ML-r2SCAN+rVV10 predicts that orthorhombic LiPH32C24 [Imm2] has a predicted E_gap of 3.83 eV. ML-r2SCAN+rVV10 with HSE06 band edges predicts that Co(0001) on Cu2O(111) (cuprite structure) has an n-type Schottky barrier height of 0.94 eV. ML-HSE06 gives Sr0.6Sc0.31Ta0.09O1.29 glass (remark: a learned potential made the glass) a predicted bandgap with tail states of 4.46 eV. ML-r2SCAN+rVV10 predicts that amorphous B75Co25 oxide (remark: a learned potential made the glass) has an energy of formation of -2.34 eV/atom. ML-r2SCANh gives orthorhombic Co2TeO6 [Pbcn] a predicted E_gap of 2.49 eV. ML-r2SCAN+rVV10 with HSE06 band edges gives In on Mg's site in Ba4Mg3Sn2HgS12 [P21/m] (in the growth that favours it most) (remark: further charges may be stable) a midgap formation energy of 0.07 eV. ML-r2SCAN gives tetragonal Ta2Al5 [P4/mbm] a predicted E_gap of 0.00 eV. ML-r2SCAN+rVV10 gives rhombohedral Cs4HgSb2 [R-3m] an effective mass of electrons of 0.32 mₑ.